Estimates from a network trained on simulations for real and hypothetical materials (not calculations):

We ran ML-r2SCAN+U on SrNd₂NiO₅ [Immm, no. 71] and found that its K/μ is 2.27.
When Ba₂Sr₂Bi₂S [I4/mmm, no. 139] is calculated with ML-r2SCAN+rVV10, the K/μ is 1.65.